# Estimates from a network trained on simulations (not first-principles results)

ML-r2SCAN+rVV10 run on MgSe [#11] finished: m_e* = 0.25 m_e